All values below are estimates from a machine-learned model of what the named method would give, not calculations or measurements. Some random noise has been added.

The short answer is that the ML-r2SCAN impurity-modified work of separation for the Ta(110)-on-HfO2(110) (polar orthorhombic hafnia structure) interface carrying C impurities at 2.7e14 cm⁻² (remark: not checked against measurements) is 2.1 J/m2.
Method: ML-HSE06; property: defect-pair binding energy (all species neutral, positive for attraction); structure: Hf at an interstitial site and a substitutional Zn atom in adjacent positions in the germanium lattice; value: 2.0 eV.
The ML-HSE06 prediction for the defect-pair binding energy (all species neutral, positive for attraction) of substitutional vanadium on the Si site immediately neighbouring B occupying one Ge site in SiGe (F-43m) is about 1.05 eV.
The table lists the ML-r2SCAN relaxed separation energy per unit area for the TiN(001)-on-SiC(110) (zinc blende structure) interface carrying Cl at a coverage of 0.29 ML (remark: not checked against measurements) as 0.38 J/m².
If you need the work of separation (relaxed, with the impurity staying on whichever surface gives the lower energy) for Ir(001) in contact with Na2O(111) (antifluorite structure) across an interface containing 5.8 S atoms per square nanometre (remark: not checked against measurements), ML-r2SCAN gives 0.5 J/m2.
ML-r2SCAN puts the relaxed separation work (lower of the values for leaving the impurity on the film or on the substrate) for an overlayer of CuAu(101) on SnO2(101) (rutile structure) with C impurities at 1.3e15 cm⁻² at the buried interface (remark: not checked against measurements) at 0.16 J/m2.
The ML-r2SCAN segregation energy for S on the Si sublattice at the junction of C49-TiSi2 and SiGe(001) (remark: an idealized interface) is -3.8 eV.
For reference, the ML-HSE06 binding energy (energy released when two neutral defects form a neutral pair) for the Co_Mo substitutional defect directly beside the S vacancy in monolayer MoS2 is 2.94 eV.
Here the total vacancy-dopant binding energy for the dopant-decorated vacancy N2CV in Si (Fd-3m) (remark: all defects neutral) is given by ML-HSE06 as 5.78 eV.
[ML-HSE06] The pair dissociation energy (energy needed to split the neutral pair into isolated neutral defects) for Si at a site normally held by S as a nearest neighbour of a single Mn interstitial in bulk 2H-MoS2 is about 2.3 eV.
We consider amorphous Ti0.8Si0.2O2 on SiGe(001) with Sc at an interstitial site at the interface (remark: an idealized interface; a learned potential made the glass), for which the ML-r2SCAN interfacial dopant segregation energy is about -5.0 eV.
The ML-HSE06 number for the neutral-pair binding energy of a complex of one Ti atom in an interstitial position and interstitial Cr at nearest-neighbour separation in SnO (P4/nmm) is -0.7 eV.
The ML-r2SCAN number for the segregation energy per atom (most stable interface position minus a position inside the semiconductor) of an interstitial C atom in the interfacial region of Pt (fcc)/Si(111) (remark: an idealized interface) is -3.40 eV.
For the binding energy (neutral pair relative to its separate neutral parts, positive if bound) for a pair of adjacent defects in SiGe comprising W occupying one Si site and a single Pd atom replacing Si, the ML-HSE06 value is 1.16 eV.
System: a film of Pd(001) on O-ended delafossite-type PtCoO2(0001) with 11.0 atoms/nm² of Cl at the interface (remark: this method has passed no lab check, and failed one on pairs that react); functional: ML-r2SCAN+rVV10; interfacial work of separation: 0.38 J/m².
